ML estimates for real and hypothetical materials.

Compound  Space group  Functional  Remark  Result
Zr$_{3}$Sb$_{2}$S(103)  No. 70  ML-r²SCAN+rVV10  -  work function 3.94 eV
Fm-3m K2O(110) on I4/mmm Ca4P2O(001)  -  ML-r²SCAN+rVV10  this method failed a lab check  work of separation 0.98 J/m²
LaSiBr(0001)  No. 164  ML-r²SCAN+rVV10  -  surface energy 0.11 J/m2
Mg$_{3}$H$_{4}$O  No. 63  ML-r²SCAN+rVV10  -  estimated band gap 4.60 eV